Machine-learning estimates, not calculations

the NiAl(110)/ZrN(110) interface was studied in surrogate r2SCAN+rVV10 (remark: this method has passed no lab check, and failed one on pairs that react), where its work of separation equals 2.88 J/m². the Mg(0001)/Y-ended YB2(11−21) interface was studied in surrogate r2SCAN+rVV10 (remark: this method has passed no lab check, and failed one on pairs that react), where its work of separation equals 1.27 J/m². Within surrogate r2SCAN+rVV10, Pbam Ti9Se2(010) on P6/mmm CoSn(0001) is found to have a work of separation of 3.06 J/m². Within surrogate r2SCAN+rVV10, Ca3WO6(10-1) deposited on Nd2O2Se(01-11) is found to have a work of separation of 1.42 J/m². Within surrogate r2SCAN+rVV10, V(110) deposited on BAs(110) (remark: this method failed a lab check: work of separation) is found to have a work of separation of 3.68 J/m². PrOBr(001) deposited on cubic C(100) was studied in surrogate r2SCAN+rVV10, where its work of separation equals 0.53 J/m². Within surrogate r2SCAN+rVV10, PtTe2(0001) deposited on MgB2(10-10) is found to have a work of separation of 1.36 J/m². Within surrogate r2SCAN+rVV10, SrPd2(111) deposited on PdTe(0001) is found to have a work of separation of 1.84 J/m². Within surrogate r2SCAN+rVV10, Pm-3m ThRh3(100) on P63/mmc Co(0001) is found to have a work of separation of 4.16 J/m². Within surrogate r2SCAN+rVV10, C2/m Pt3Si(110) on P4mm PbTiO3(100) (remark: this method failed a lab check: work of separation) is found to have a work of separation of 1.48 J/m². SbI3(10-11) deposited on SnO(001) was studied in surrogate r2SCAN+rVV10, where its work of separation equals 0.28 J/m². Within surrogate r2SCAN+rVV10, TmAu(100) deposited on LuPd(110) is found to have a work of separation of 2.76 J/m². TaC(100) deposited on LuMg(110) was studied in surrogate r2SCAN+rVV10, where its work of separation equals 2.72 J/m². Within surrogate r2SCAN+rVV10, AlAs(110) deposited on RbLaSe2(10-14) is found to have a work of separation of 0.37 J/m². Within surrogate r2SCAN+rVV10, cubic GeTe(111) deposited on CdAs2(100) is found to have a work of separation of 0.57 J/m². ZrRh3(110) deposited on LaCuOS(001) was studied in surrogate r2SCAN+rVV10 (remark: this method failed a lab check: work of separation), where its work of separation equals 2.77 J/m².